At the ML-DFT-r2SCAN level, tetragonal Ti₅SnIr₂ (space group No. 115) shows a B of 172 GPa. According to ML-DFT-r2SCAN, tetragonal BaCo₂SiP (space group No. 107) has a B of 79 GPa. According to ML-DFT-r2SCAN, tetragonal PdPtAuAl (space group No. 99) has a B of 179 GPa. According to ML-DFT-r2SCAN, trigonal Mo₃CrGa₂N₂ (space group No. 156) has a B of 194 GPa. At the ML-DFT-r2SCAN level, orthorhombic WRh₅ (space group No. 65) shows a B of 296 GPa. According to ML-DFT-r2SCAN, rhombohedral ordered Zr₀.₇₅Ti₀.₂₅Al₂ (space group No. 160) has a B of 121 GPa. According to ML-r²SCAN+rVV10, orthorhombic CaPb₃Se₄ (space group No. 65) has a B of 55 GPa. At the ML-DFT-r2SCAN level, hexagonal Y₃Rh₉Sb₃P₂ (space group No. 189) shows a B of 170 GPa.